Estimates for ideal, clean interfaces

R-3m PdCoO2(01-12) on C2/c ZnSiO3(110); ML-predicted r²SCAN+rVV10 (remark: this method failed a lab check: work of separation); work of interfacial separation: 1 J m-2
WP2(010) with a Ru(10-11) overlayer; ML-predicted r²SCAN+rVV10; work of interfacial separation: 4 J m-2
P63/mmc Ti2GaC(0001) on P63/mmc PtSb(10-10); ML-predicted r²SCAN+rVV10; work of interfacial separation: 3.4 J m-2
LiAlSi(100) with a V2AlC(0001) overlayer; ML-predicted r²SCAN+rVV10 (remark: this method failed a lab check: work of separation); work of interfacial separation: 3.7 J m-2
Nb(110) on SiC(110) (zinc blende structure); ML-predicted r²SCAN+rVV10 (remark: this method failed its lab check); work of separation (WoS): 3.9 J m-2
LiF(100) with a NiSb(10-11) overlayer; ML-predicted r²SCAN+rVV10 (remark: this method failed a lab check: work of separation); work of interfacial separation: 0.6 J m-2
P4/mmm TiAl(101) on Imm2 Cu2SnTe3(101); ML-predicted r²SCAN+rVV10; work of interfacial separation: 1.9 J m-2
P-6m2 MoP(10-10) on Cmcm Y3Ge4(001); ML-predicted r²SCAN+rVV10; work of interfacial separation: 2.1 J m-2
PtGe2(010) with a PdTe(10-10) overlayer; ML-predicted r²SCAN+rVV10; work of interfacial separation: 1.5 J m-2
ZrSi2(010) with a Ho(0001) overlayer; ML-predicted r²SCAN+rVV10; work of interfacial separation: 3.6 J m-2
P63/mmc Ti2GaC(10-10) on P6222 CrSi2(10-10); ML-predicted r²SCAN+rVV10 (remark: this method failed a lab check: work of separation); work of interfacial separation: 3.8 J m-2
CsF(110) with a MnO2(100) overlayer; ML-predicted r²SCAN+rVV10; work of interfacial separation: 0.8 J m-2
HfRu(100) with a ScAl3(100) overlayer; ML-predicted r²SCAN+rVV10; work of interfacial separation: 4.8 J m-2
Pm-3m LaCd(110) on Pbam Bi2Al4O9(010); ML-predicted r²SCAN+rVV10 (remark: this method failed a lab check: work of separation); work of interfacial separation: 2 J m-2
KInTe2(110) with an Ag4SiO4(111) overlayer; ML-predicted r²SCAN+rVV10; work of interfacial separation: 0.9 J m-2
MgO2H2(0001) with a VTc(111) overlayer; ML-predicted r²SCAN+rVV10 (remark: this method failed a lab check: work of separation); work of interfacial separation: 0.9 J m-2